Values estimated by a neural network for materials that may not exist (not simulated directly).

[ML-r2SCAN] MgTi on amorphous ZrO2 with 4.5 O/nm² between them (remark: a learned potential made the glass): unrelaxed interfacial separation energy per unit area = 3.6 J m-2
[ML-r2SCAN] Ta3Re gate electrode on HfSiO4 (remark: a learned potential made the glass): unrelaxed interfacial separation energy per unit area = 2.3 J m-2
[ML-r2SCAN] crystalline W3TaC4 gate electrode on Al2O3 (remark: a learned potential made the glass): unrelaxed interfacial separation energy per unit area = 1.3 J m-2
[ML-r2SCAN] Cu3Tl gate electrode on ZrO2 (remark: a learned potential made the glass): unrelaxed interfacial separation energy per unit area = 0.4 J m-2
[ML-r2SCAN] Tc3Re on amorphous ZrO2 (remark: a learned potential made the glass): unrelaxed interfacial separation energy per unit area = 2.7 J m-2
[ML-r2SCAN] NiCu on amorphous SiO2 (remark: a learned potential made the glass): unrelaxed interfacial separation energy per unit area = 0.5 J m-2
[ML-r2SCAN] crystalline Ta3Pt gate electrode on Al2O3 (remark: a learned potential made the glass): unrelaxed interfacial separation energy per unit area = 3.3 J m-2
[ML-r2SCAN] Pt3Rh gate electrode on HfO2, with 7 O/nm² at the interface (remark: a learned potential made the glass): unrelaxed interfacial separation energy per unit area = 2.0 J m-2
[ML-r2SCAN] Pt3Sb gate electrode on ZrO2 (remark: a learned potential made the glass): unrelaxed interfacial separation energy per unit area = 0.6 J m-2
[ML-r2SCAN] largely disordered MoSr gate electrode on HfO2 (remark: a learned potential made the glass): unrelaxed interfacial separation energy per unit area = 3.0 J m-2
[ML-r2SCAN] largely disordered Pt3Zr gate electrode on ZrO2 (remark: a learned potential made the glass): unrelaxed interfacial separation energy per unit area = 3.5 J m-2
[ML-r2SCAN] TiY on amorphous ZrO2 with 2 O/nm² between them (remark: a learned potential made the glass): unrelaxed interfacial separation energy per unit area = 4.7 J m-2
[ML-r2SCAN] crystalline AgHf on amorphous Al2O3 with 4.5 O/nm² between them (remark: a learned potential made the glass): unrelaxed interfacial separation energy per unit area = 3.1 J m-2
[ML-r2SCAN] crystalline HfTaN2 gate electrode on Al2O3, with 4.5 O/nm² at the interface (remark: a learned potential made the glass): unrelaxed interfacial separation energy per unit area = 4.5 J m-2
[ML-r2SCAN] Sn3Zn gate electrode on Al2O3, with 2 O/nm² at the interface (remark: a learned potential made the glass): unrelaxed interfacial separation energy per unit area = 1.5 J m-2
[ML-r2SCAN] W3Ti gate electrode on Al2O3 (remark: a learned potential made the glass): unrelaxed interfacial separation energy per unit area = 3.0 J m-2
[ML-r2SCAN] Pb3Sc gate electrode on Al2O3 (remark: a learned potential made the glass): unrelaxed interfacial separation energy per unit area = 0.9 J m-2
[ML-r2SCAN] crystalline RuW gate electrode on ZrO2 (remark: a learned potential made the glass): unrelaxed interfacial separation energy per unit area = 2.9 J m-2
[ML-r2SCAN] crystalline Ru gate electrode on SiO2 (remark: a learned potential made the glass): unrelaxed interfacial separation energy per unit area = 0.7 J m-2
[ML-r2SCAN] BeAl gate electrode on HfO2 (remark: a learned potential made the glass): unrelaxed interfacial separation energy per unit area = 2.6 J m-2
[ML-r2SCAN] ZrCa on amorphous HfSiO4 (remark: a learned potential made the glass): unrelaxed interfacial separation energy per unit area = 2.6 J m-2
[ML-r2SCAN] Zr3Ru on amorphous Al2O3 (remark: a learned potential made the glass): unrelaxed interfacial separation energy per unit area = 3.4 J m-2
[ML-r2SCAN] largely disordered Os3Ca on amorphous HfO2 with 2 O/nm² between them (remark: a learned potential made the glass): unrelaxed interfacial separation energy per unit area = 3.4 J m-2
[ML-r2SCAN] crystalline Zr3TiC4 gate electrode on Al2O3, with 4.5 O/nm² at the interface (remark: a learned potential made the glass): unrelaxed interfacial separation energy per unit area = 2.7 J m-2